ML estimates for possibly hypothetical materials

Task: estimate the ML-r2SCAN+U result for Mn4Sb2O9 in P3c1.
Answer: lead of parallel spins over the best other order -43 meV per magnetic atom

Q: What does ML-r2SCAN+U give for Lu2MoBO6 in Pnma?
A: The lead of parallel spins over the best other order is -6 meV per magnetic atom.

Task: estimate the ML-r2SCAN+U result for Ca14Fe14O39 in P1.
Answer: lead of parallel spins over the best other order -68 meV per magnetic atom

Task: estimate the ML-r2SCAN result for HfNi12Ga3 in Im-3m.
Answer: lead of parallel spins over the best other order 9 meV per magnetic atom

Task: estimate the ML-r2SCAN result for Y2Cd3GaFe6Si2 in Cmmm.
Answer: lead of parallel spins over the best other order -9 meV per magnetic atom

Q: What does ML-r2SCAN give for Ir4Ag in I4/m?
A: The lead of parallel spins over the best other order is 4 meV per magnetic atom.

Q: What does ML-r2SCAN give for Mn4ZnNi in P3m1?
A: The lead of parallel spins over the best other order is -134 meV per magnetic atom.

Q: What does ML-r2SCAN give for RbLiBi2Mo4O16 in C2/c?
A: The lead of parallel spins over the best other order is -1 meV per magnetic atom.

Q: What does ML-r2SCAN give for Mn4Ga16Fe9W3 in P-4m2?
A: The lead of parallel spins over the best other order is -23 meV per magnetic atom.

Q: What does ML-r2SCAN give for Mn3Zn3Fe2GeS12 in C2?
A: The lead of parallel spins over the best other order is -187 meV per magnetic atom.

Task: estimate the ML-r2SCAN+U result for NiMo2O7 in P21.
Answer: lead of parallel spins over the best other order -3 meV per magnetic atom

Q: What does ML-r2SCAN+U give for CaFe2(AsO4)2 in P21/c?
A: The lead of parallel spins over the best other order is -8 meV per magnetic atom.

Task: estimate the ML-r2SCAN result for Mn3Al in P63/mmc.
Answer: lead of parallel spins over the best other order -106 meV per magnetic atom

Q: What does ML-r2SCAN give for PbNi12 in P63/m?
A: The lead of parallel spins over the best other order is 19 meV per magnetic atom.

Q: What does ML-HSE06 give for Ni2CrO5 in I41/amd?
A: The lead of parallel spins over the best other order is -27 meV per magnetic atom.

Q: What does ML-r2SCAN give for ZnFe2Mo6O15 in Immm?
A: The lead of parallel spins over the best other order is -71 meV per magnetic atom.